Estimates, from a fitted model

# ML-estimated volume per atom [Å³/atom]; ML-estimated indentation hardness [GPa]; ML-estimated melting point [K]
Zr2CoB2 12.7 19.0 2192
NaCu(CO3)(OH) 10.5 3.55 863
Li2BaMg(AsO4)2 12.4 4.33 1405
NdFeSi3 16.5 5.9 1565
NaCrH6C4N2Cl6 16.2 1.53 517
ErCrAl 19.2 4.61 1507
CsNa8MnN2O8 14.5 1.86 895
Sr3Al2Br2O5 17.2 4.27 1662
CsRb2 98 0.174 329
AlTiHf 18.6 6.9 1823
Sr2SiTe2Zn1.95Cd0.05 28 2.63 1352
CaH4VClO5 (Pbca, no. 61) 11.8 1.86 725
Ag41Gd5 18.6 1.85 1212
Sb4Se5Cl2 28 0.68 722
HoSiGa 19.2 4.42 1540
Bi2ClGeIO8 16.3 2.66 947
Mn3PtO2(BO3)2 10.4 7.5 1463
Ca2CdSO6 13.1 4.31 1590
K2AgRhF6 15.7 2.02 1070
BaRh2N2 (I4/mmm, no. 139) 16.1 6.2 1634
Li0.08Ag1.92SeO4 14.5 1.59 784
SrRu 29 1.90 1238
Tl5S5Br 28 0.419 696
H7C6CuVCl2O3 (P2_12_12_1, no. 19) 11.9 2.24 566
Cs2Lu2As2S9 28 1.66 1099
BiI14LiZr6 (Cmce, no. 64) 35 1.80 1025
TiNd2W 25 2.15 1329
LiEuO2 12.5 6.2 1915
Dy3Mn3Al2Si (P-62m, no. 189) 19.8 5.9 1471
Na0.467K0.467Li0.066Nb0.2Ta0.8O3 12.8 7.9 1714
CsDyZn3Cd2Se7 27 1.77 1412
CrSi3 12.7 9.8 1553